# Properties predicted by machine learning (not calculations)

Calculations on F3 O3 Ta1 Ti1 (Pnma, no. 62) with ML-r²SCAN+rVV10 yield a TD of 449 K.
With ML-DFT (r2SCAN), we obtain for Nb1 Ni1 P1 (Pnma, no. 62) a Poisson's ratio of 0.30.